Formula  Symmetry  Method  Result
RbBa4AlCd4Te12Pd4  P-1  ML-r2SCAN meta-GGA  electron-polaron binding energy E$_{b}$ 24 meV
trigonal CaYAu$_{2}$Ga$_{2}$  P-3m1, trigonal  ML-r2SCAN meta-GGA  predicted band-gap energy (incl. SOC) 0.00 eV